Estimates, from a fitted model

ML-estimated formation enthalpy [eV per atom]:
Mg3Ga = -0.12
YbMg = -0.14
TiPbS3 = -1.09
Tl6Cr3SI13 = -0.59
CdFe(SiS3)2 = -0.80
BeWO4 = -2.51
NaSe0.97S0.03 = -0.97
Tb3Si2O8I = -3.43